Surrogate-model predictions

Compound & Functional & Remark & Work of separation [J/m²] \\
\hline
SrMg (110) [Pm$\bar{3}$m] on PdGe (101) [Pnma] & estimated r2SCAN+rVV10 & - & 2.05 \\
NiSb (0001) [P6$_3$/mmc] on PdGe (111) [Pnma] & estimated r2SCAN+rVV10 & - & 3.03 \\
Nb (110) [Im$\bar{3}$m] on ErMg (110) [Pm$\bar{3}$m] & estimated r2SCAN+rVV10 & - & 2.94 \\
Pnma TiSi(001) on C2/m NbSb2(10-1) & estimated r2SCAN+rVV10 & - & 1.59 \\
NiSi$_2$ (111) [Fm$\bar{3}$m] on SrZn$_2$As$_2$ (10$\bar{1}$1) [P$\bar{3}$m1] & estimated r2SCAN+rVV10 & this method failed a lab check: work of separation & 0.88 \\
Th (100) [Fm$\bar{3}$m] on CaZn$_2$P$_2$ (0001) [P$\bar{3}$m1] & estimated r2SCAN+rVV10 & this method failed a lab check: work of separation & 1.98 \\
BaPd (010) [Cmcm] on Ca$_3$GeO (121) [Imma] & estimated r2SCAN+rVV10 & this method failed a lab check: work of separation & 0.67 \\
P6422 TaSi2(0001) on P21 Te2O5(100) & estimated r2SCAN+rVV10 & this method failed a lab check: work of separation & 3.16 \\